| crystal | space group | system | functional | electron effective mass [mₑ] |
|---|---|---|---|---|
| Na3BiSc2S6 | C2/m | - | ML-r2SCAN | 1.32 |
| cubic Pb₂HoAl₃O₈ | Pn3̄m, cubic | - | ML-r2SCAN+U | 0.74 |
| monoclinic MgMo₂O₇ | C2/c, monoclinic | - | ML-r2SCAN | 4.1 |
| triclinic Tl₂ZnGe₆Te₈S₃ | P1̄, triclinic | - | ML-r2SCAN+rVV10 | 0.54 |
| tetragonal RbN₂F₁₁ | I4/mcm, tetragonal | - | ML-r2SCAN | 1.79 |
| cubic Cs₉AsTe₃ | Pm3̄m, cubic | - | ML-r2SCAN+rVV10 | 0.31 |
| monoclinic Tl₃Ba₂PaS₆ | C2/m, monoclinic | - | ML-r2SCAN+rVV10 | 15.2 |
| monoclinic YCuMgTe₃ | P2₁/m, monoclinic | carriers: electrons | ML-HSE06 with spin-orbit coupling where it matters, over all directions | 0.39 |
| Ca4Nb2O9 | P21/c | - | ML-r2SCAN | 1.58 |
| Li7Nb6V17O46 | P-1 | - | ML-r2SCAN+U | 12.0 |
| monoclinic C₆H₄CdN₄P₂ | P2₁/m, monoclinic | - | ML-r2SCAN+rVV10 | 3.1 |
| monoclinic LiSr₅GdMg₅O₁₂ | P2₁/m, monoclinic | - | ML-r2SCAN+U | 0.63 |
| triclinic Li₄Sb₂AsPO₄F₁₂ | P1, triclinic | - | ML-r2SCAN | 2.74 |
| monoclinic Sr₂Sb₂O₂Se₃ | C2/m, monoclinic | - | ML-r2SCAN | 0.31 |
| RbNaIrO3 | C2/c | - | ML-r2SCAN | 10.6 |
| monoclinic Rb₅NaBr₆ | C2/m, monoclinic | - | ML-r2SCAN+rVV10 | 0.37 |